Estimates for ideal, clean interfaces

Task: estimate the ML-predicted r2SCAN+rVV10 result for hcp Os(10-11) deposited on orthorhombic YCuS2(100) (remark: this method failed a lab check: work of separation).
Answer: work per unit area to separate the interface into two free surfaces 2.13 J/m^2

Task: estimate the ML-predicted r2SCAN+rVV10 result for I4/mmm In(110) on Pm-3m ScPt3(111).
Answer: work per unit area to separate the interface into two free surfaces 2.66 J/m^2

Task: estimate the ML-predicted r2SCAN+rVV10 result for P4/nmm InBi(102) on Fm-3m Al(111).
Answer: work per unit area to separate the interface into two free surfaces 0.75 J/m^2

Task: estimate the ML-predicted r2SCAN+rVV10 result for an Au(111)/SnO2-ended BaSnO3(001) stack (remark: this method failed a lab check: a work of adhesion's change between two substrates).
Answer: reversible work per unit area to separate the interface into two free surfaces 0.99 J/m^2

Task: estimate the ML-predicted r2SCAN+rVV10 result for P-3m1 TiSe2(0001) on F-43m SiC(111)B (remark: this method failed a lab check: work of separation).
Answer: work per unit area to separate the interface into two free surfaces 0.86 J/m^2

Task: estimate the ML-predicted r2SCAN+rVV10 result for tetragonal Ca4As2O(001) deposited on cubic ScAuSn(100).
Answer: work per unit area to separate the interface into two free surfaces 1.54 J/m^2

Q: What does ML-predicted r2SCAN+rVV10 give for P63/mmc Mg(0001) on Fm-3m Au(110)?
A: The work per unit area to separate the interface into two free surfaces is 2.58 J/m^2.

Task: estimate the ML-predicted r2SCAN+rVV10 result for Pm-3m LiTl(100) on Pm-3m HoMg(100).
Answer: work per unit area to separate the interface into two free surfaces 1.92 J/m^2